This document contains no calculations or measurements, only machine-learned estimates of what each named method would give. Some random noise has been added.

Note on the nearest-neighbour configuration of Zn at an interstitial site and Nb at an interstitial site in silicon: neutral-pair binding energy (positive when the pair is more stable than its separate neutral parts) with ML-HSE06 is 0.7 eV.
The pair binding energy (neutral charge states, negative if unbound) that ML-HSE06 assigns to a single B interstitial and the Ru interstitial in adjacent positions in the germanium lattice is 2.00 eV.
With the ML-r2SCAN functional, the best-site segregation energy (interface minus semiconductor interior) for the Be-on-Si substitution at the Ir/Si(110) interface (remark: an idealized interface) works out to -1.6 eV.
The value we adopt for the ML-r2SCAN work of adhesion (energy per area to part the interface into relaxed surfaces, leaving the impurity where the energy is lower) of the TiAl(101)/Ti-ended Ti5Si3(10-11) (Mn5Si3 structure) interface with 3.3 S atoms per square nanometre (remark: not checked against measurements) is 2.0 J/m2.
ML-HSE06 predicts the neutral-state binding energy for the nearest-neighbour configuration of the Co-on-Zr substitution and a single Ni atom replacing Si in ZrSiO4 (I41/amd) to be 0.98 eV.
When a defect pair in SiGe with Zn at an interstitial site next to one Cd atom in place of a host Ge atom (remark: all defects neutral) is treated with ML-HSE06, the pair binding energy is about 1.8 eV.
The ML-HSE06 data give the pair binding energy (neutral charge states, negative if unbound) for silicon containing one C atom in an interstitial position and substitutional Mg on the Si site as nearest neighbours as about 2.4 eV.
The predicted segregation energy per dopant atom for a single Be atom replacing Si placed at the Na-on-Si(110) interface (remark: an idealized interface), using ML-r2SCAN, is -1.3 eV.
For reference, the ML-r2SCAN+rVV10 film-substrate work of separation (including relaxation, with the impurity remaining on the surface where it is more stable) for a film of Os(0001) on MoN(10-10) (δ-MoN structure) with Ti at 11.6 atoms per nm² at the interface (remark: this method has passed no lab check, and failed one on pairs that react) is 5.07 J/m2.
What does ML-r2SCAN give for the interfacial segregation energy (energy at the preferred interface site, taking the semiconductor interior as zero) of an interface between Sb and SiGe(001) containing a substitutional S atom (remark: an idealized interface)? -1.9 eV.
Within the ML-r2SCAN approximation, the segregation energy (best interface site versus semiconductor bulk, negative values favour pile-up) for an extra Co atom between lattice sites in the interfacial region of Hf/Si(001) (remark: an idealized interface) takes the value -2.84 eV.
We report the ML-HSE06 pair binding strength (energy by which the neutral pair lies below its separate neutral constituents) for a complex of one Cr atom in an interstitial position and N substituting for O at nearest-neighbour separation in rutile GeO2 as 3.0 eV.
The ML-r2SCAN result for the work of adhesion (energy per area to part the interface into relaxed surfaces, leaving the impurity where the energy is lower) of the Co(0001)/β-gallia-type Ga2O3(100) junction incorporating H at a coverage of 0.40 ML (remark: not checked against measurements) is 0.4 J/m².
Using ML-HSE06, we find that the defect-pair binding energy (all species neutral, positive for attraction) for Ru at an interstitial site adjacent to a single B interstitial in 4H-SiC is 1.9 eV.
Estimated defect binding energy (pair and separate parts all uncharged, positive means bound) for the nearest-neighbour pair of W occupying one Al site and Cr at an interstitial site in α-Al2O3 (ML-HSE06): 2.8 eV.
Turning to the Ir(111)/tetragonal zirconia-type ZrO2(101) interface after the addition of 4.4 atoms/nm² of O (remark: this method failed a lab check: a work of adhesion's change between two substrates), the ML-r2SCAN+rVV10 relaxed separation energy per unit area amounts to 1.15 J/m2.
Entry for the Mn-on-La substitution in the first coordination shell of Na on the Al sublattice in LaAlO3 (R-3c): ML-HSE06 complex binding energy (sum of the two neutral formation energies minus that of the neutral pair) = 0.98 eV.
This section concerns substitutional Te sitting between the Ni2Ga3 film and the Si(110) surface (remark: an idealized interface), whose segregation energy (final minus initial energy as the dopant leaves the semiconductor interior for the best interface site) in ML-r2SCAN is -2.04 eV.
